At the ML-r²SCAN+rVV10 level, melt-quenched amorphous hafnium silicon tungsten oxynitride (Si/(Hf+Si+W) = 0.12, W/(Hf+Si+W) = 0.07, N/(N+O) = 0.44) (remark: a learned potential made the glass) shows a density of 9.1 g/cm^3.

At the ML-r²SCAN+rVV10 level, amorphous Si88Mg12 oxynitride with 11% N (remark: a learned potential made the glass) shows a density of 2.4 g/cm^3.